Neural-network predictions (not first-principles results):

compound, symmetry, theory, electronic permittivity by r2SCAN
Cs2SrCd2S4, C2/m, ML-r2SCAN, 4.27